Estimates, from a fitted model

# ML-estimated hardness [GPa]; ML-estimated melting point T_m [kelvin]; ML-estimated bulk modulus [GPa]
WMoVTaY: 5.8 1925 157
Ir2SmGe2: 6.2 2046 157
AlLiP2Se6: 2.19 872 28.8
Mn2.66Ge0.1B1.9Rh5: 6.2 1660 215
tetragonal AuHg (space group P4/mmm, no. 123): 0.52 716 87
Ti0.66Zr0.34B2: 25.1 3399 241
GeTi: 8.4 1821 135
Ti2Al0.95Sn0.05C: 4.99 2216 142
ZnTa2H24O18: 1.08 577 28.1
Sb0.4Y0.6CrGa4: 4.45 1138 86
Co2VIn: 6.6 1572 175
Cu1.1Ni0.83Pd0.14Bi0.97O1.48S1.48: 2.32 1080 74
Ag3CrSrS4: 1.72 1254 52
Cd9Y11Sb4: 2.73 1544 63
Ba2YbSb2: 2.04 1579 34.5
Pd2.7Au0.3Pb: 2.50 1310 141
SrZnGe: 3.04 1314 52
Ni2Y2CaAs4: 4.58 1680 85
W0.98Ni0.009Pt0.001Fe0.01: 6.4 3224 315
In3Pt2: 5.3 1377 125
MoGaNi: 6.0 1495 191
Hf0.08Nb0.92C: 22.7 3533 295
Mn2.05Pb0.1Pt5O2: 3.57 1525 191
NiTaS5: 3.93 1156 39.3
ErNaK3Cl7: 0.60 907 19.1
Mn2YRb9Te8: 0.76 1089 17.1
Ru2Al0.9In0.1C: 9.6 1912 239
ScRh3P0.8C0.2: 6.0 1759 212
Zr0.03Ti0.97C: 29.7 3280 240
GaCu2Se2Te: 2.17 1070 63
MnMg3CaSr3Ge4: 3.61 1338 48.9
LaNi3B0.5N0.5: 6.4 1532 139